Ga6Ni5Rh (I4mm) was studied in ML-r²SCAN, where its spin polarization of the current equals 20 %.